Learned estimates of DFT results for possibly hypothetical materials (not calculations)

Cu(111) [Fm-3m]/Sr4As2O(001) [I4/mmm] Schottky contact by ML-r2SCAN+rVV10 with HSE06 band edges (remark: this method failed a lab check) => n-SBH 0.37 eV
Zr2Si(101) [I4/mcm]/InGaSb2(100) [P-4m2] [zincblende (110)] Schottky contact by ML-r2SCAN+rVV10 with HSE06 band edges (remark: this method failed a lab check) => n-SBH 0.03 eV
W2C(010) [Pbcn]/Li3P(10-10) [P63/mmc] Schottky contact by ML-r2SCAN+rVV10 with HSE06 band edges (remark: this method failed a lab check) => n-SBH -0.10 eV
TiSb2(101) [I4/mcm]/CaHBr(001) [P4/nmm] Schottky contact by ML-r2SCAN+rVV10 with HSE06 band edges (remark: this method failed a lab check) => n-SBH 1.51 eV
Zr(0001) [P63/mmc]/GaAsO4(01-12) [P3121] Schottky contact by ML-r2SCAN+rVV10 with HSE06 band edges (remark: this method failed a lab check) => n-SBH 0.43 eV
PtSi(011) [Pnma]/RbLaSe2(0001) [R-3m] Schottky contact by ML-r2SCAN+rVV10 with HSE06 band edges (remark: this method failed a lab check) => n-SBH 2.74 eV
Ru5Si3(100) [Pbam]/Ge2Sb2Te5(0001) [P-3m1] Schottky contact by ML-r2SCAN+rVV10 with HSE06 band edges (remark: this method failed a lab check) => n-SBH 0.14 eV
YMg(110) [Pm-3m]/InSe(0001) [P-6m2] Schottky contact by ML-r2SCAN+rVV10 with HSE06 band edges (remark: this method failed a lab check) => n-SBH 0.73 eV